All results below come from a machine-learned surrogate that estimates what the named method would give; none is a calculation or measurement. Some random noise has been added.

Evaluating the defect-pair binding energy for substitutional Ga on the Mo site immediately neighbouring a single H atom replacing S in bulk 2H-MoS2 (remark: all defects neutral) with estimated HSE06 gives 1.20 eV.
In the case of Zn on the Cu sublattice and one Sc atom in an interstitial position in adjacent positions in the cuprite Cu2O lattice, the pair dissociation energy (energy needed to split the neutral pair into isolated neutral defects) from estimated HSE06 is 1.2 eV.
Q: What is the estimated HSE06 defect-defect binding energy for the nearest-neighbour pair of Sr on the Ga sublattice and a vacancy on the In sublattice in In0.5Ga0.5As, with In and Ga in alternate (001) planes (the real alloy is mostly random) (remark: all defects neutral)? A: 1.2 eV.
The estimated HSE06 value of the pairing energy (isolated neutral defects minus neutral pair, positive if bound) for germanium with a single Al atom replacing Ge sitting right next to interstitial Pd is about 1.4 eV.
For the nearest-neighbour pair of a single S interstitial and a single Te atom replacing O in anatase TiO2, the neutral binding energy (referenced to the two isolated neutral defects, positive if pairing is favoured) expected from estimated HSE06 is 1.8 eV.
Estimated HSE06 neutral complex binding energy for a single Sn atom replacing Si with a single Na atom replacing Si as its nearest neighbour in silicon: 1.2 eV.
For reference, the estimated HSE06 pairwise binding energy for the 1NN complex of one Cd atom in place of a host La atom with one Se atom in place of a host O atom in La2O3 (remark: all defects neutral) is 0.7 eV.
The neutral-pair binding energy (positive when the pair is more stable than its separate neutral parts) for Cl substituting for O paired with a single Fe interstitial at nearest-neighbour distance in tetragonal SrTiO3, according to estimated HSE06, is about 0.1 eV.
For the defect-defect binding energy for a defect pair in silicon with Ge on a host lattice site next to N at a site normally held by Si (remark: all defects neutral), the estimated HSE06 value is about 0.31 eV.
Next is a layer of Fe(110) on a substrate of Pd-ended PdCoO2(0001) (delafossite structure) with 13.1 atoms of Cl per square nanometre sandwiched between them (remark: not checked against measurements), where estimated r2SCAN puts the relaxed work of separation (cost per unit area of detaching the film, with the impurity on the more favourable face) at 2.12 J/m².
Evaluating the segregation energy (best interface site versus semiconductor bulk, negative values favour pile-up) for an extra Cr atom between lattice sites at the interface between AuGa and SiGe(001) (remark: an idealized interface) with estimated r2SCAN gives about -0.86 eV.
The entry for an interface between Pd2Si and Ge(111) containing an interstitial Na atom (remark: an idealized interface) records the estimated r2SCAN segregation energy (dopant energy at the best interface site minus that inside the semiconductor) as -1.3 eV.
For the segregation energy (negative when the best interface site is more stable than a site inside the semiconductor) for a single Li interstitial at the interface of ZrGe on SiGe(001) (remark: an idealized interface), the estimated r2SCAN value is about -1.07 eV.
The short answer is that the estimated r2SCAN+rVV10 relaxed work of separation (impurity left on the energetically preferred surface) for TiN(001) bonded to ζ-Fe2N-type Mo2C(111) with 7.5 atoms/nm² of Si in between (remark: this method has passed no lab check, and failed one on pairs that react) is about 1.5 J/m2.
